# Output of a DFT surrogate (not simulated directly)

We ran ML-r2SCAN+rVV10 on amorphous C–H (63 at.% C and 37 at.% H, ρ = 1.715 g/cm³) (remark: a learned potential made the glass) and found that its tensile modulus is 99 GPa.